{"compound": "alumotantite (AlTaO4)", "system": "at 300 K", "method": "ML-r²SCAN", "phonon thermal conductivity of the isotopically pure crystal [W/(m K)]": 10.7}
{"compound": "CsHf2Br9", "space_group": "P2/c", "system": "at 300 K", "method": "ML-r²SCAN+rVV10", "phonon thermal conductivity of the isotopically pure crystal [W/(m K)]": 0.34}
{"compound": "Sr3(LaO3)2", "space_group": "R-3c, no. 167", "method": "ML-r²SCAN", "isotope-pure κ_ph at T = 300 K, averaged over directions (BTE, r2SCAN) [W/(m K)]": 2.07}
{"compound": "TlGa4Al3I16", "space_group": "P1", "system": "temperature: 300", "method": "ML-r²SCAN", "isotope-pure κ_ph at T = 300 K, averaged over directions (BTE, r2SCAN) [W/(m K)]": 0.240}
{"compound": "SrMgGe2N4", "space_group": "I4mm, no. 107", "system": "at 300 K", "method": "ML-r²SCAN", "phonon thermal conductivity of the isotopically pure crystal [W/(m K)]": 5.7}
{"compound": "K2AgAlAs2", "space_group": "Ibam, no. 72", "system": "at 300 K", "method": "ML-r²SCAN+rVV10", "phonon thermal conductivity of the isotopically pure crystal [W/(m K)]": 1.33}
{"compound": "GeOSe", "space_group": "Cc, no. 9", "system": "at 300 K", "method": "ML-r²SCAN", "phonon thermal conductivity of the isotopically pure crystal [W/(m K)]": 2.57}
{"compound": "Ca3Mg3Ge2O10", "space_group": "P4/mbm, no. 127", "method": "ML-r²SCAN", "isotope-pure κ_ph at T = 300 K, averaged over directions (BTE, r2SCAN) [W/(m K)]": 3.21}
{"compound": "CaCdSe2", "space_group": "Pmn2_1, no. 31", "system": "at 300 K", "method": "ML-r²SCAN+rVV10", "phonon thermal conductivity of the isotopically pure crystal [W/(m K)]": 2.24}
{"compound": "Rb4Cu3F10", "space_group": "C2, no. 5", "system": "at 300 K", "method": "ML-r²SCAN", "phonon thermal conductivity of the isotopically pure crystal [W/(m K)]": 0.89}
{"compound": "Ni(VO)2(AsO4)2", "space_group": "P21/c", "system": "at 300 K", "method": "ML-r²SCAN+U", "phonon thermal conductivity of the isotopically pure crystal [W/(m K)]": 5.9}
{"compound": "FrNdCdTe3", "space_group": "Cmcm, no. 63", "method": "ML-r²SCAN", "isotope-pure κ_ph at T = 300 K, averaged over directions (BTE, r2SCAN) [W/(m K)]": 0.72}
{"compound": "Sm2Ge2O7", "space_group": "Fd-3m, no. 227", "system": "at 300 K", "method": "ML-r²SCAN", "phonon thermal conductivity of the isotopically pure crystal [W/(m K)]": 6.1}
{"compound": "Hf3Si5Sn2O20", "space_group": "P1, no. 1", "system": "temperature: 300", "method": "ML-r²SCAN", "isotope-pure κ_ph at T = 300 K, averaged over directions (BTE, r2SCAN) [W/(m K)]": 7.5}
{"compound": "Sr6Cu7Cl26", "space_group": "Cmmm, no. 65", "system": "at 300 K", "method": "ML-r²SCAN", "phonon thermal conductivity of the isotopically pure crystal [W/(m K)]": 0.66}
{"compound": "GePtS4", "space_group": "I-4, no. 82", "method": "ML-r²SCAN", "isotope-pure κ_ph at T = 300 K, averaged over directions (BTE, r2SCAN) [W/(m K)]": 16.7}
{"compound": "Ba3Fe2O5", "space_group": "Immm, no. 71", "system": "at 300 K", "method": "ML-r²SCAN+U", "phonon thermal conductivity of the isotopically pure crystal [W/(m K)]": 3.9}
{"compound": "YBi7Ge6O24", "space_group": "R3, no. 146", "system": "at 300 K", "method": "ML-r²SCAN", "phonon thermal conductivity of the isotopically pure crystal [W/(m K)]": 1.07}
{"compound": "NiCrGaO4", "space_group": "Imma, no. 74", "system": "at 300 K", "method": "ML-r²SCAN+U", "phonon thermal conductivity of the isotopically pure crystal [W/(m K)]": 42}
{"compound": "Ba3Sr2MgSb4", "space_group": "Fdd2", "system": "at 300 K", "method": "ML-r²SCAN+rVV10", "phonon thermal conductivity of the isotopically pure crystal [W/(m K)]": 0.83}
{"compound": "ZnInAsS", "space_group": "R3m, no. 160", "system": "at 300 K", "method": "ML-r²SCAN+rVV10", "phonon thermal conductivity of the isotopically pure crystal [W/(m K)]": 8.6}
{"compound": "FeAg7Pt3CO13", "space_group": "I-4, no. 82", "system": "at 300 K", "method": "ML-r²SCAN", "phonon thermal conductivity of the isotopically pure crystal [W/(m K)]": 1.64}
{"compound": "Ba9CaCo7O21", "space_group": "I4/mmm, no. 139", "system": "at 300 K", "method": "ML-r²SCAN+U", "phonon thermal conductivity of the isotopically pure crystal [W/(m K)]": 2.95}
{"compound": "AlAsO4", "space_group": "Pbcn, no. 60", "method": "ML-r²SCAN", "isotope-pure κ_ph at T = 300 K, averaged over directions (BTE, r2SCAN) [W/(m K)]": 24.4}